Rough figures, taken from calculations and perturbed at random

monoclinic HfO₂ (P2₁/c), (Y_Hf–C_O) defect complex; approximate HSE06 (remark: C_O–Y_Hf(+5) has rearranged away from the named sites; C_O–Y_Hf(+5) may not be converged); (5+/3+) CTL below the CBM: 3.73 eV
α-Al2O3 (R-3c), C on O's site next to Si on Al's site; approximate HSE06 (remark: C_O–Si_Al(+5) has rearranged away from the named sites; C_O–Si_Al(+5) may not be converged; the host may rearrange around C_O–Si_Al(+5); C_O(+4) may not be converged); complex binding energy (positive means attraction) for (C_O–Si_Al)⁵⁺ formed from C_O⁴⁺ + Si_Al⁺: -0.95 eV
alpha-quartz SiO₂ (P3₂21), (Hf_Si–C_O) defect complex; approximate HSE06 (remark: C_O–Hf_Si(-1) has rearranged away from the named sites); (0/−) CTL above the VBM: 4.41 eV
wurtzite AlN (P63mc), Hf on Al's site next to Zr on Al's site; approximate HSE06 (remark: at or just beyond a band edge in HSE06); (−/2−) CTL above the VBM: 5.23 eV
4H-SiC, (Nᵢ–N_C) defect complex; approximate HSE06; (+/0) CTL above the VBM: 0.47 eV
Si, vacancy-assisted diffusion of substitutional Bi on Si sites, singly positive; approximate r²SCAN (remark: r2SCAN's barrier changed by -0.30 eV from the smaller supercell to the larger, so it may not be converged in the cell's size; In r2SCAN, at the lowest form, the triplet lies only +0.11 eV from the closed shell before it relaxes, and it has a path only in the smaller cell); three-dimensional migration energy: 2.07 eV
monoclinic ZrO₂, (Sc_Zr–N_O) defect complex; approximate HSE06; (2+/+) CTL above the VBM: 1.61 eV
HfZrO4 (Pc), La on Hf's site next to Si on Hf's site, an ordered alloy; approximate HSE06 (remark: some electrons of La_Hf–Si_Hf(-3) may be the host's own; some electrons of Si_Hf(-2) may be the host's own); complex binding energy (positive means attraction) for (La_Hf–Si_Hf)³⁻ formed from La_Hf⁻ + Si_Hf²⁻: -0.06 eV
β-Ga₂O₃, (Be_Ga–Be_Ga) defect complex; approximate HSE06; (−/2−) CTL above the VBM: 1.78 eV
TiN, vacancy-assisted diffusion of substitutional Pd on Ti sites; approximate r²SCAN; three-dimensional migration energy: 3.02 eV
GaN, (Mn_Ga–In_Ga) defect complex; approximate HSE06; complex binding energy (positive means attraction) for (In_Ga–Mn_Ga)⁻ formed from In_Ga⁰ + Mn_Ga⁻: -0.41 eV
ZnO, (Va_O–F_O) defect complex; approximate HSE06; complex binding energy (positive means attraction) for neutral defects: 0.77 eV
GaAs, vacancy-assisted diffusion of substitutional Se on As sites, doubly positive; approximate r²SCAN (remark: The guest and the vacancy have formal charges of one sign, so they may repel, and be kept together only by the definition); three-dimensional migration energy: 1.96 eV
Ge, (Va_Ge–B_Ge) defect complex; approximate HSE06; (2−/3−) CTL above the VBM: 0.47 eV
InGaZnO4 (P2/m), Al on Ga's site next to Zn on Ga's site, an ordered alloy; approximate HSE06; (0/−) CTL above the VBM: 0.59 eV
β-Si3N4 (P63/m), B on Si's site next to Si on N's site; approximate HSE06 (remark: B_Si–Si_N(0) can rearrange into a lower defect; B_Si–Si_N can rearrange into a lower defect); complex binding energy (positive means attraction) for neutral defects: 4.2 eV